# Learned estimates of DFT results for materials that may not exist (not simulated directly)

We ran ML-RPBE on the (11-26) face of In3PbNa3O8 (R-3m) and found that its RPBE ΔE_ads(*H) is -1.00 eV. When the (01-15) face of PtIr2RhLa6 (R3) is calculated with ML-RPBE, the CO adsorption energy using the revised PBE functional of Hammer, Hansen and Nørskov is -1.46 eV.